Predictions of a model fitted to DFT (not calculations):

Calculations on gadolinium orthoaluminate (10-10) (P6_3cm) (from the bulk band edges) with ML-r2SCAN meta-GGA yield an ionization energy of 5.32 eV.
Calculations on a neutral missing Se atom in CuPdSe2 (P4_2/mmc) (Se-rich) with ML-r2SCAN meta-GGA yield an E_f of 2.21 eV.
Calculations on Li4MnTiO6 (P-42m) with ML-r2SCAN meta-GGA yield a predicted band gap Eg of 2.40 eV.
With ML-r2SCAN meta-GGA, we obtain for Mg3Ag5 (Cmmm) a plasma frequency ωp of 7.98 eV.
Calculations on ZnCr2Sn4 (Fd-3m) with ML-DD-r2SCANH with spin-orbit coupling yield a predicted band gap Eg of 0.24 eV.
Calculations on a Te interstitial in RaGeTeO6 (P312) with ML-HSE06 hybrid DFT (remark: further charges may be stable) yield an ε(+1/0) − Ev of 3.27 eV.
Calculations on BaLu8Mg3Zn4O20 (Pnma) with ML-r2SCAN meta-GGA (remark: without LO-TO splitting) yield a highest Γ-point phonon frequency of 683 cm⁻¹.
Calculations on a neutral missing Se atom in beryllium selenide (R-3) (Se-rich) with ML-HSE06+D3 yield an E_f of 4.72 eV.
Calculations on AsOF (Cc) with ML-r2SCAN and r2SCAN+rVV10 yield a high-frequency dielectric constant of 2.87.
Calculations on Ge34Si15Se51 glass with ML-r2SCAN with HSE06's shift (remark: a learned potential made the glass; this method failed a lab check) yield a predicted E_Tauc of 1.12 eV.
With ML-r2SCAN+rVV10, we obtain for bilayer ThTe2 (remark: this method failed a lab check) an ideal work of separation of 0.255 J/m2.
Calculations on a neutral missing Mn atom in manganese monotelluride (P6_3mc) (Mn-rich) with ML-r2SCAN+rVV10 yield an E_f of 2.75 eV.